Source of all values: a machine-learned model estimating the named method's output, not calculations or measurements. Some random noise has been added.

Modelling Cu(111)/SnO2(101) (rutile structure) with H at an areal density of 8.6 nm^-2 between film and substrate (remark: this method failed a lab check: a work of adhesion's change between two substrates) with estimated r²SCAN+rVV10, one finds that the relaxed adhesion energy (work per area to split the interface, minimized over which surface keeps the impurity) is 1.04 J/m².
In this work, the relaxed film-substrate work of separation for RuAl(110) on YF3(111) (β-YF3 structure) with 3.4 H atoms per square nanometre between them (remark: not checked against measurements) at the estimated r2SCAN meta-GGA level is about 0.68 J/m².
The table lists the estimated r2SCAN meta-GGA work of separation (relaxed, with the impurity staying on whichever surface gives the lower energy) for the Ni(111)-on-AlN(10-10) (wurtzite structure) interface carrying F at a dose of 9.7e14 cm^-2 (remark: not checked against measurements) as about 1.6 J/m².
With exchange and correlation described by estimated r²SCAN+rVV10, the relaxed film-substrate work of separation for the Ag(111)/Ta-terminated TaB2(0001) (aluminium diboride structure) boundary decorated with 0.83 ML of O (remark: this method has passed no lab check, and failed one on pairs that react) is about 1.5 J/m².
Based on estimated r²SCAN+rVV10, the relaxed work of separation (cost per unit area of detaching the film, with the impurity on the more favourable face) for In(101) in contact with HfO2(100) (polar orthorhombic hafnia structure) across an interface containing 1.1e15 atoms/cm² of Ti (remark: this method failed a lab check: a work of adhesion's change between two substrates) is estimated at about 2.00 J/m².
Note on Au(111) in contact with ZrO2(110) (polar orthorhombic hafnia structure) across an interface containing 2.7 atoms/nm² of B (remark: not checked against measurements): impurity-modified work of separation with estimated r2SCAN meta-GGA is 1.0 J/m².
Within the estimated r2SCAN meta-GGA approximation, the interfacial work of separation (both surfaces relaxed, impurity retained by the one that binds it more strongly) for Cr(110) on TaN(001) (rock salt structure) with 3.5 atoms/nm² of O trapped beneath the film (remark: not checked against measurements) takes the value 2.6 J/m².
For an interface holding 7.2 atoms/nm² of Si between Au(111) and TiSi2(010) (C49 structure) (remark: not checked against measurements), the impurity-modified work of separation at the estimated r2SCAN meta-GGA level of theory is 1.4 J/m².
The estimated r²SCAN+rVV10 prediction for the separation energy per unit area (after relaxation, impurity kept on the side that minimizes the energy) of the Sn(100)/ZrO2(110) (polar orthorhombic hafnia structure) junction incorporating S at a coverage of 3/4 ML (remark: this method failed a lab check: a work of adhesion's change between two substrates) is 1.0 J/m².
Based on estimated r²SCAN+rVV10, the relaxed adhesion energy (work per area to split the interface, minimized over which surface keeps the impurity) for Cu(001) on SnO2(110) (rutile structure) with C at 1/2 monolayer coverage between them (remark: this method failed a lab check: a work of adhesion's change between two substrates) is estimated at 1.5 J/m².
Modelling an overlayer of Re(0001) on Mo2C(111) (ζ-Fe2N structure) with 8.2 atoms/nm² of N at the buried interface (remark: this method has passed no lab check, and failed one on pairs that react) with estimated r²SCAN+rVV10, one finds that the relaxed work of separation (cost per unit area of detaching the film, with the impurity on the more favourable face) is about 3.2 J/m².
Modelling the NiAl(110)/Mo2C(111) (ζ-Fe2N structure) junction incorporating O at 3.1 atoms per nm² (remark: not checked against measurements) with estimated r2SCAN meta-GGA, one finds that the relaxed work of separation (cost per unit area of detaching the film, with the impurity on the more favourable face) is about 1.71 J/m².
The estimated r²SCAN+rVV10 number for the relaxed work of separation (impurity left on the energetically preferred surface) of the Ag(001)/W2C(111) (ζ-Fe2N structure) boundary decorated with C impurities at 1.1e15 cm⁻² (remark: this method has passed no lab check, and failed one on pairs that react) is 1.42 J/m².
The estimated r²SCAN+rVV10 value of the work of separation for the Ti(0001)-on-WC-terminated W2C(110) (ζ-Fe2N structure) interface carrying O impurities at 8.8e14 cm⁻² (remark: this method has passed no lab check, and failed one on pairs that react) is 3.80 J/m².
The estimated r²SCAN+rVV10 data give the work of separation (relaxed, with the impurity staying on whichever surface gives the lower energy) for the Pb(001)/YF3(001) (β-YF3 structure) stack with Mg at 11.5 atoms per nm² between the layers (remark: this method failed a lab check: a work of adhesion's change between two substrates) as 0.79 J/m².
Q: What is the estimated r²SCAN+rVV10 film-substrate work of separation (including relaxation, with the impurity remaining on the surface where it is more stable) for B-terminated Mo2B(001) (CuAl2 structure) coated with W(110), with 4.9e14 O atoms per square centimetre at the boundary (remark: this method has passed no lab check, and failed one on pairs that react)? A: about 2.8 J/m².
Within estimated r2SCAN meta-GGA, the relaxed adhesion energy (work per area to split the interface, minimized over which surface keeps the impurity) for Au(111)/Re-terminated ReB2(0001) (rhenium diboride structure) with N impurities at 7.9e14 cm⁻² between film and substrate (remark: not checked against measurements) comes to 0.65 J/m².
